ML-HSE06 predicts that barium zinc tin arsenide (Ba3ZnSn2As4) (space group Imm2) has an estimated band gap of 0.06 eV.
ML-r2SCAN gives a (100)-oriented surface of Sr8Ac3LaTa4O24 (space group P21/c) a surface energy of 0.96 J/m2.
ML-r2SCAN with HSE06 band edges predicts that interstitial oxygen (O_i) in lanthanum bismuth ruthenium oxide (LaBiRuO5) (space group P-1) (remark: further charges may be stable) has a transition level above valence band (+1/0) of 0.58 eV.
ML-r2SCAN predicts that magnesium nickel phosphide (Mg3Ni4P2) (space group P-3m1) has a bulk modulus of 121 GPa.
ML-r2SCAN+rVV10 predicts that amorphous W34As14S20Te32 (remark: a learned potential made the glass) has a density of 7.93 g/cm³.
ML-HSE06 gives Ti3Ge7O20 (space group Cmmm) an estimated band gap of 3.59 eV.
ML-r2SCAN+U predicts that CZnCaO4 (space group P1) has an estimated band gap of 4.20 eV.
an ML model of a dielectric-dependent hybrid with spin–orbit coupling gives a CaxPb1−xSnO3 (x = 0.5)/Sr0.5Ca0.5Hf0.75Sn0.25O3 heterostructure, pseudomorphic on SrTiO3(001) (remark: this method failed a lab check) an electron barrier from the first layer into the second of 1.91 eV.